Estimated by a model fitted to DFT

When an orthorhombic TiSi(001)/orthorhombic PtGe2(101) stack is calculated with ML-r²SCAN+rVV10, the work of interfacial separation is 2.31 J m⁻².